Estimates, from a fitted model

# ML-estimated elastic constant C12 [GPa]; ML-estimated Debye temperature [K]; ML-estimated average atomic volume [Å³]; ML-estimated thermal conductivity [W/(m K)]
K2SF6 (Fm-3m) = 14 229 15.72 1.1
CsLi4P3SO13 = 26 419 13.06 1.4
Pt0.56Rh0.44 = 210 342 14.51 79
O4P0.9RuV0.1 = 65 472 11.60 7.4
CuSeH2SiS3 = 31 284 17.60 1.5
Cu0.4Ni1.6CO4 = 90 508 9.60 4.1
Na2Ag2RuO4 = 56 278 13.73 2.2
LuAg = 63 214 22.1 43
CdV = 53 315 16.93 30
Dy2Ti2S7 = 53 327 19.82 0.9
Yb3PrCd2 = 23 154 30.4 18
NbVGeN (P63/mmc) = 140 460 12.61 22
Ni0.69Zn0.31 = 140 396 11.72 51
Cs0.98K0.02Br = 9 145 40.1 0.80
Zr0.4Co0.6Rh0.94 = 160 361 14.30 24
Ba1.6Ca0.4Ge = 16 177 36.3 0.67
TiMn = 73 434 14.03 23
Nb0.86Mo0.14 = 140 280 17.66 45
Fe2S0.08O2.92 = 150 551 10.21 8
TlAlS2 = 22 200 24.1 1.1
RbEuI3 = 8 116 46.0 0.70
Pd0.92Ir0.08 = 150 276 14.70 50
Si3Sb4 = 28 232 27.7 5.9
GaNO4 = 19 309 13.23 2.8
ICdCu2 (Fm-3m) = 43 156 20.6 25
MoCoSi2 = 150 545 12.63 17
Fe0.846Mg0.094O = 120 486 10.22 4.2
MgAs2 = 33 267 23.9 4.0
Y0.96Mg0.85Au0.15 (Fm-3m) = 35 264 27.0 11
TlGaF3 = 38 255 15.35 1.8
BVO4 (I41/amd) = 36 642 9.97 13
Fe2HgSe4 = 27 177 23.0 2.0